These notes report only estimates from a machine-learned model of what the named methods would give, not calculations or measurements. Some random noise has been added.

The short answer is that the ML-predicted r²SCAN segregation energy (minimum dopant energy over interface sites minus its energy within the semiconductor) for an interface between PdCu3 (relaxed from COD 5910109) and Si(110) containing an extra Fe atom between lattice sites (remark: an idealized interface) is about -1.48 eV.
Entry for interstitial N where amorphous TaYO4 meets Si(100) (remark: an idealized interface; a learned potential made the glass): ML-predicted r²SCAN bulk-to-interface segregation energy = about -1.2 eV.
Entry for a nearest-neighbor C_i–Ni_Ge pair in rutile germanium oxide: ML-predicted HSE06 pair binding energy (neutral pair from neutral constituents, positive if bound) = 1.6 eV.
For H on Si's site next to Se on Si's site in diamond cubic Si (Fd-3m), we find the ML-predicted HSE06 pairing energy (positive means attraction) for neutral pair from neutral constituents to be 2.6 eV.
With exchange and correlation described by ML-predicted HSE06, the pair binding energy (> 0 is attractive) for neutral defects for a complex of a substitutional Cd impurity and interstitial Ag in elemental silicon (Si) is 1.8 eV.
The ML-predicted r²SCAN value of the interface segregation energy for a single Be atom replacing Si at the interface that SiGe(100) forms with V3Ge (remark: an idealized interface) is -1.2 eV.
At the ML-predicted HSE06 level, the binding energy E$_{b}$ (positive = bound) for neutral defects for iron substituting for silicon paired with vanadium substituting for silicon in zinc-blende GeSi (No. 216, an ordered alloy) is 1.27 eV.
At the ML-predicted r²SCAN level, the bulk-to-interface segregation energy for an extra Mo atom between lattice sites in the interfacial region of VGe2/Si(100) (remark: an idealized interface) is -1.77 eV.
Density functional theory with ML-predicted HSE06 puts the binding energy (positive if they attract) (between neutral defects) for the complex formed by interstitial Li and interstitial Cr in baddeleyite (zirconium dioxide) at 0.79 eV.
Applied to a film of Fe(110) on Pt-terminated delafossite-type PtCoO2(0001) with N at an areal density of 8.8 nm^-2 at the interface (remark: this method has passed no lab check, and failed one on pairs that react), ML-predicted r2SCAN+rVV10 gives the relaxed separation work as 4.0 J/m2.
The ML-predicted r²SCAN result for the segregation energy (dopant energy at the best interface site minus that inside the semiconductor) of Mo3Si (A15) on SiGe(110) with an interstitial Pt atom at the interface (remark: an idealized interface) is -2.22 eV.
